* amorphous SiTiPBOx (Si:Ti:P:B = 61:19:10:10): ML-r²SCAN+rVV10 (remark: a learned potential made the glass) formation energy per atom (E_form) -2.92 eV atom⁻¹
* NaBaBSe3 (C2/m): ML-hybrid DFT (HSE06) estimated electronic band gap 2.50 eV
* crystalline Nb3RhN4 on amorphous Al2O3: ML-DFT (r2SCAN) (remark: a learned potential made the glass) unrelaxed work of separation 1.44 J m-2
* indium aluminum nitride In3AlN4 (Cm), Ni incorporated on the In sublattice: ML-hybrid DFT (HSE06) (remark: further charges may be stable) transition level ε(+1/0) measured from the VBM 0.08 eV
* KSF (111) (Fm-3m), from the bulk band edges: ML-DFT (r2SCAN) IP 8.41 eV
* F-43m BAs(110) on P2/c InTaO4(11-1): ML-r²SCAN+rVV10 with HSE06 band edges valence band step from InTaO4 to BAs 3.78 eV
* Si3BAs5 (C2/m): ML-DFT (r2SCAN) static dielectric constant ε_0 10.3
* Ir6SiSb (P4/mmm): ML-DFT (r2SCAN) intraband plasma frequency 3.49 eV
* I impurity in W at T = 400 K: ML-DFT (r2SCAN) free energy of grain boundary segregation -2.37 eV
* Fe2Ni3Pd5 (P4/mmm), (112) surface: ML-DFT (r2SCAN) work function φ 4.73 eV
* amorphous Zr-Ga-O-N (cation ratio Zr:Ga = 65:35, N/(N+O) = 0.6): ML-r²SCAN+rVV10 (remark: a learned potential made the glass) Young's modulus E 141 GPa
* holmium iron germanide HoFe6Ge6 (P-3m1): ML-DFT (r2SCAN) modulus of rigidity 80 GPa
* yttrium niobium sulfide YNb4S8 (P63/mmc), (10-10)-oriented surface: ML-DFT (r2SCAN) surface formation energy 1.03 J m-2
* Cd3Zn5Br16 (C2), (100) surface: ML-DFT (r2SCAN) IP 7.06 eV
* AgGaSeS (Cc), Ag vacancy: ML-hybrid DFT (HSE06) (remark: further charges may be stable) transition level ε(0/-1) measured from the VBM 0.04 eV
* SrAlF5·2H2O (Imma): ML-DFT (r2SCAN) (remark: without LO-TO splitting) maximum zone-center phonon frequency (no LO-TO splitting) 3703 cm⁻¹
* SrCsSbO3 (P-3), W incorporated on the Sb sublattice: ML-r²SCAN+rVV10 with HSE06 band edges (remark: further charges may be stable) transition level ε(+1/0) measured from the VBM 2.97 eV
* SnGeS2 (R3m): ML-hybrid DFT (HSE06) estimated electronic band gap 0.83 eV
* copper (Fm-3m), isolated Ni impurity: ML-DFT (r2SCAN) solution energy referenced to the solute's elemental chemical potential 0.08 eV
* Ba6Er2Ga4O15 (P2/c), Ba vacancy, in the growth that favours it most: ML-r²SCAN with HSE06 band edges (remark: further charges may be stable) ΔH_f (E_F = E_VBM + E_g/2) 0.27 eV
* magnesium tantalum titanium nitride Mg7Ta3Ti8N18 (C2/c): ML-DFT (r2SCAN) bulk elastic modulus 243 GPa
* GaPoCl (10-10) (P63/mmc): ML-DFT (r2SCAN) IP 5.92 eV
* sodium wolframate (Fddd), at a temperature of 300 K: ML-DFT (r2SCAN) k_L (no isotope scattering) 1.54 W m⁻¹ K⁻¹
* amorphous Co–Ge–B (71 at.% Co, 20 at.% Ge and 9 at.% B): ML-DFT (r2SCAN) (remark: a learned potential made the glass) mass density 8.52 g/cc
* F-43m AlP(110) on R-3m KPrO2(10-14): ML-r²SCAN+rVV10 with HSE06 band edges (remark: 4f levels left out) valence band step from KPrO2 to AlP 1.40 eV
* junction between GaSb and GaAsSb (62.5% Sb), coherently strained to (001)-oriented AlAs0.3125Sb0.6875: ML-HSE06 + spin-orbit coupling (remark: this method failed a lab check) conduction band step from GaSb to GaAs0.375Sb0.625 -0.40 eV
* cesium sodium zinc oxide Cs2Na4Zn2O5 (Cm), O vacancy (V(O)) diffusion, ion charge: -2, path: the easiest: ML-HSE06 on a learned potential's paths migration energy barrier 0.80 eV
* CeDyS3 (Pnma), neutral Dy vacancy, Dy-rich: ML-r²SCAN+rVV10 E_form 6.83 eV
* rubidium yttrium telluride RbYTe2 (R-3m): ML-r²SCAN+rVV10 estimated electronic band gap 1.64 eV
* junction between GaPSb (43.75% Sb) and InAs, coherently strained to (110)-oriented GaAs: ML-HSE06 + spin-orbit coupling (remark: this method failed a lab check) conduction band step from GaP0.5625Sb0.4375 to InAs -0.77 eV
* Pd (111) on a Ta2O5 (110) substrate: ML-r²SCAN+rVV10 (remark: this method failed a lab check) ideal work of separation (W_sep) 1.22 J m-2
* gallium aluminum oxide GaAl3O6 (R-3), Fe incorporated on the Al sublattice: ML-hybrid DFT (HSE06) (remark: further charges may be stable) transition level ε(0/-1) measured from the VBM 4.16 eV